| Crystal | Symmetry | Theory | Mean electron mass [m_e] |
|---|---|---|---|
| V$_4$Rh$_5$As$_5$ | I$\bar{4}$ | ML-r2SCAN meta-GGA | 0.94 |
| BaY$_4$CdGe$_3$S$_{12}$ | Fd$\bar{3}$m | ML-r2SCAN+rVV10 | 0.56 |